Estimates for ideal, clean interfaces

formula & functional & remark & interface separation energy [J/m²] \\
\hline
Pm-3m TmAu(110) on F-43m CdS(110) & estimated r²SCAN+rVV10 & this method failed a lab check: work of separation & 1.62 \\